Estimated by a model fitted to DFT

A Fe interstitial defect adjacent to a vanadium interstitial defect in h-boron nitride was studied in ML-HSE06 (remark: shallow levels aren't counted), where its transition level above valence band (+3/+2) equals 1.42 eV. A S–Ta defect pair (S_O–Ta_Hf) in polar orthorhombic hafnium(IV) oxide [Pca21] was studied in ML-HSE06 (remark: shallow levels aren't counted), where its transition level above valence band (+5/+3) equals 1.28 eV. Within ML-HSE06, B on Si's site next to Li on Si's site in alpha-quartz SiO2 [P3221] (remark: shallow levels aren't counted) is found to have a transition level above valence band (-1/-2) of 3.58 eV. Within ML-HSE06, an Al–Ta defect pair (Al_In–Ta_In) in indium monophosphide (InP) (remark: shallow levels aren't counted) is found to have a transition level above valence band (+2/+1) of 0.97 eV. A Li interstitial defect adjacent to a vanadium interstitial defect in gallium mononitride (GaN) was studied in ML-estimated HSE06 (remark: shallow levels aren't counted), where its transition level above valence band (+2/+1) equals 2.41 eV. Within ML-estimated HSE06, Ba on Si's site next to a vacancy of N in beta-Si3N4 [P63/m] (remark: shallow levels aren't counted) is found to have a transition level above valence band (-1/-2) of 4.42 eV. Within ML-HSE06, Ti on Ga's site next to interstitial Ni in β-Ga2O3 [C2/m] (remark: shallow levels aren't counted) is found to have a transition level above valence band (+1/0) of 3.5 eV. Within ML-estimated HSE06, interstitial Co next to interstitial H in anatase TiO2 [I41/amd] (remark: shallow levels aren't counted) is found to have a transition level above valence band (+3/+2) of 2.62 eV.